Surrogate-model predictions

{"formula": "MgS (100) covered by GaS (0001)", "xc": "ML-predicted r²SCAN+rVV10", "work of separation [J m-2]": 0.26}
{"formula": "SrZnF4 (001) covered by Pt (100)", "xc": "ML-predicted r²SCAN+rVV10", "remark": "this method failed a lab check: work of separation", "work of separation [J m-2]": 0.55}
{"formula": "ZrTe (10-11) covered by WC (11-20)", "xc": "ML-predicted r²SCAN+rVV10", "work of separation [J m-2]": 3.98}
{"formula": "Hf2Ge (101) covered by Ti2GaC (0001)", "xc": "ML-predicted r²SCAN+rVV10", "work of separation [J m-2]": 3.64}
{"formula": "AlTaO4 (010) covered by SiGe (110)", "xc": "ML-predicted r²SCAN+rVV10", "work of separation [J m-2]": 0.73}
{"formula": "P6/mmm TaB2(10-12) on R-3m KLaO2(0001)", "xc": "ML-predicted r²SCAN+rVV10", "remark": "this method failed a lab check: work of separation", "work of separation [J m-2]": 0.55}
{"formula": "W2C (010) covered by TbMg (111)", "xc": "ML-predicted r²SCAN+rVV10", "work of separation [J m-2]": 3.93}
{"formula": "Pt2Si3 (0001) covered by Nb (110)", "xc": "ML-predicted r²SCAN+rVV10", "work of separation [J m-2]": 3.76}
{"formula": "TlInS2 (0001) covered by Co2MnGa (100)", "xc": "ML-predicted r²SCAN+rVV10", "remark": "this method failed a lab check: work of separation", "work of separation [J m-2]": 0.91}
{"formula": "SrZnF4 (101) covered by La2O2Se (01-11)", "xc": "ML-predicted r²SCAN+rVV10", "work of separation [J m-2]": 1.15}
{"formula": "Ccce AuSn4(010) on P63/mmc Cd(10-11)", "xc": "ML-predicted r²SCAN+rVV10", "work of separation [J m-2]": 1.01}
{"formula": "HoHg (111) covered by Na (111)", "xc": "ML-predicted r²SCAN+rVV10", "work of separation [J m-2]": 1.15}
{"formula": "AgGaSe2 (101) covered by DyNiSb (100)", "xc": "ML-predicted r²SCAN+rVV10", "work of separation [J m-2]": 1.67}
{"formula": "InN (11-20) covered by LiI (100)", "xc": "ML-predicted r²SCAN+rVV10", "work of separation [J m-2]": 1.18}
{"formula": "CuGaS2 (101) covered by Y3Ge5 (011)", "xc": "ML-predicted r²SCAN+rVV10", "remark": "this method failed a lab check: work of separation", "work of separation [J m-2]": 1.25}
{"formula": "AlP (110) covered by ZnRh2O4 (111)", "xc": "ML-predicted r²SCAN+rVV10", "work of separation [J m-2]": 2.07}
{"formula": "Pm-3m LaPd3(100) on P42/m PdS(001)", "xc": "ML-predicted r²SCAN+rVV10", "remark": "this method failed a lab check: work of separation", "work of separation [J m-2]": 2.63}
{"formula": "NdPt2 (111) covered by HoS (100)", "xc": "ML-predicted r²SCAN+rVV10", "work of separation [J m-2]": 1.99}
{"formula": "BeO (11-20) covered by InSb (110)", "xc": "ML-predicted r²SCAN+rVV10", "work of separation [J m-2]": 0.26}
{"formula": "rhombohedral Al2O3 (0001) covered by Na2Se (111)", "xc": "ML-predicted r²SCAN+rVV10", "work of separation [J m-2]": 1.82}
{"formula": "ZrS3 (001) covered by NbPd3 (001)", "xc": "ML-predicted r²SCAN+rVV10", "remark": "this method failed a lab check: work of separation", "work of separation [J m-2]": 2.16}
{"formula": "Pnma GdAlO3(001) on P42/mmc PtS(101)", "xc": "ML-predicted r²SCAN+rVV10", "work of separation [J m-2]": 0.92}
{"formula": "Pm-3m Ti3AlC(111) on Pm-3m HoHg(111)", "xc": "ML-predicted r²SCAN+rVV10", "work of separation [J m-2]": 2.93}
{"formula": "P-3m1 ZrS2(0001) on Fm-3m PbSe(100)", "xc": "ML-predicted r²SCAN+rVV10", "work of separation [J m-2]": 0.37}